Estimates, from a fitted model

Columns: ML-estimated volume per atom V₀ [Å³]; ML-estimated thermal conductivity [W m⁻¹ K⁻¹]
Pb2Ag8CoSe5O14 | 15.35, 0.55
AgS2Tl | 25.0, 1.06
NiSnSe | 18.36, 8.6
Fe0.9Ni0.1Sb2O4 | 15.50, 2.39
Rb3ScP2O8 | 15.00, 1.81
K2SiAs2S6 | 25.5, 1.06
NiKAsH2O5 | 11.83, 2.25
CaK3C4O4F9 | 14.94, 1.16
Pb3WZn3V2O14 | 14.45, 1.04
Fe10ZnP3 | 11.78, 4.17
V2SmTbO8 | 13.83, 6.2
orthorhombic GdLiS2O8 (Pbca) | 12.19, 2.74
SbPb2AuSe2S3 | 25.1, 0.54
La4GaNa3O9 | 14.90, 1.63
CuMnSe2 | 21.3, 6.8
YNa3F6 | 13.78, 2.78